Estimates for ideal, clean interfaces

Within ML-predicted r2SCAN+rVV10, HfGeO$_4$ (001) on top of TiS$_2$ (0001) is found to have an ideal work of separation (W$_{sep}$) of 0.24 J/m².
Within ML-predicted r2SCAN+rVV10, Cmcm ScSi(010) on Pm-3m VIr3(111) is found to have an ideal work of separation (W$_{sep}$) of 3.52 J/m².
GaAs (111)A on top of NaLuS$_2$ (0001) was studied in ML-predicted r2SCAN+rVV10, where its ideal work of separation (W$_{sep}$) equals 0.59 J/m².
YZn (110) on top of RbNdS$_2$ (0001) was studied in ML-predicted r2SCAN+rVV10 (remark: this method failed a lab check: work of separation), where its ideal work of separation (W$_{sep}$) equals 0.26 J/m².
P63/mmc Pt2Si3(0001) on Fm-3m Ag(100) was studied in ML-predicted r2SCAN+rVV10, where its ideal work of separation (W$_{sep}$) equals 1.92 J/m².
IrSi (101) on top of Ag (111) was studied in ML-predicted r2SCAN+rVV10, where its ideal work of separation (W$_{sep}$) equals 2.41 J/m².
Within ML-predicted r2SCAN+rVV10, Ru$_7$B$_3$ (10-10) on top of V$_2$C (010) is found to have an ideal work of separation (W$_{sep}$) of 5.09 J/m².
Ru (10-11) on top of Mo$_5$Si$_3$ (110) was studied in ML-predicted r2SCAN+rVV10, where its ideal work of separation (W$_{sep}$) equals 5.41 J/m².